Machine-learning estimates, not calculations

## orthorhombic CaTi2O4(010)/B2 HoRh(110) interface
surrogate r2SCAN+rVV10 results
work of separation W_sep: 2.51 J m⁻²

## trigonal silver subfluoride (10-10)/rock-salt lithium fluoride (100) interface
surrogate r2SCAN+rVV10 results
remark: this method failed a lab check: work of separation
work of separation W_sep: 0.37 J m⁻²